{"compound": "Fe58Co24Ta18 metallic glass", "method": "ML-DFT-r2SCAN", "remark": "a learned potential made the glass", "mass density [g/cc]": 10.33}
{"compound": "tetragonal Ta8Al2Sb9Mo2Pt9", "space_group": "No. 87", "method": "ML-DFT-r2SCAN", "E_form [eV/atom]": -0.51}
{"compound": "V4Ga2C", "space_group": "Fd-3m", "method": "ML-DFT-r2SCAN", "shear modulus μ [GPa]": 110}
{"compound": "ZnRh2O4(110) (Fd-3m) covered by HfB12(110) (Fm-3m)", "method": "ML-r2SCAN+rVV10 with HSE06 band edges", "remark": "this method failed a lab check", "Schottky barrier Φ_n [eV]": 1.41}
{"compound": "cubic tristrontium tungstate", "space_group": "No. 225", "method": "ML-DFT-r2SCAN", "average electron effective mass [m0]": 1.02}
{"compound": "monoclinic KIrO4", "space_group": "No. 15", "method": "ML-DFT-r2SCAN", "E_form [eV/atom]": -0.95}
{"compound": "SrN2O6(100) (Pa-3) covered by FeAl3Si2(001) (Pbcn)", "method": "ML-r2SCAN+rVV10", "remark": "this method failed a lab check", "interface separation energy [J/m²]": 3.45}
{"compound": "monoclinic rubidium tungstate", "space_group": "No. 12", "system": "substitutional Cl on the O site", "method": "ML-DFT-HSE06", "remark": "further charges may be stable", "(0/+) charge transition level above the VBM [eV]": 3.88}
{"compound": "ZrS3", "space_group": "Cmcm", "system": "N on S's site", "method": "ML-DFT-HSE06", "remark": "further charges may be stable", "(−/0) charge transition level above the VBM [eV]": 1.09}
{"compound": "α-divanadium carbide", "system": "vanadium vacancy (Va(V)) diffusion, path: the easiest", "method": "ML-r2SCAN on a learned potential's paths", "barrier height for migration [eV]": 1.88}
{"compound": "amorphous As43Ge13S24Se20", "method": "ML-r2SCAN+D3", "remark": "a learned potential made the glass", "formation energy E_f [eV/atom]": -0.06}
{"compound": "monoclinic KCu3S2", "space_group": "No. 12", "method": "ML-r2SCAN+rVV10", "hole mass [m0]": 0.82}